formula; symmetry; system; theory; remark; transition level above valence band (+1/0) [eV]
Ba7ZrB6O18; R-3, no. 148; La substitutional on Ba; ML-r²SCAN with HSE06 band edges; further charges may be stable; 4.63
MgCuAs; P4/nmm; interstitial Cu; ML-DFT-HSE06; further charges may be stable; 0.18